Within ML-r2SCAN+rVV10, Sc15Re4Ag10Ge35W6 (110) in #12 is found to have a WF of 4.3 eV.

Cu on In's site in CuIn5Te8 in C2 was studied in ML-r2SCAN with HSE06 band edges (remark: further charges may be stable), where its E(−/0) - E_VBM equals 0.1 eV.

Re (0001) with a hexagonal CuAlO2 (10-10) overlayer was studied in ML-r2SCAN+rVV10 (remark: this method failed a lab check), where its interface separation energy equals 1.8 J/m2.

Within ML-r2SCAN with hybrid band edges, the a-Al0.9Nd0.1O0.91N0.39/4H-SiC insulator-semiconductor interface (remark: a learned potential made the glass; this method failed a lab check; 4f levels left out) is found to have an electron barrier from 4H-SiC into Al0.9Nd0.1O0.91N0.39 of 0.7 eV.

Fe–Ni–Zr–B amorphous alloy (61 at.% Fe, 18 at.% Ni, 12 at.% Zr and 9 at.% B) was studied in ML-r²SCAN (remark: a learned potential made the glass; the modulus is about 15% above a fully relaxed glass's), where its Young's modulus equals 132 GPa.

Within ML-HSE06 + SOC, In0.5Ga0.5P/GaAs0.8125Sb0.1875 on GaAs(110) (remark: this method failed a lab check) is found to have an electron barrier from In0.5Ga0.5P into GaAs0.8125Sb0.1875 of -0.1 eV.

HfSc6Zn5 in #10 was studied in ML-r²SCAN, where its Drude plasma frequency equals 2.8 eV.

Within ML-r2SCAN+rVV10 with HSE06 band edges, monolayer PdS2 on Ga(010) (remark: this method failed a lab check) is found to have an Ec − EF at the interface of 0.6 eV.

Within ML-r²SCAN, Ti4Co4Ga (001) in #12 is found to have a WF of 4.0 eV.

Within ML-r2SCAN+rVV10, monolayer SnS2 on Td-MoTe2 is found to have a Wad (unrelaxed) of 0.2 J/m2.

Within ML-r²SCAN, TlHf2S4 in #11 is found to have a ΔHf of -1.6 eV/atom.

VCu3 in #129 was studied in ML-r2SCAN, quasi-harmonic to first order, where its mean linear thermal expansion coefficient at 300 K from r2SCAN equals 14 ppm/K.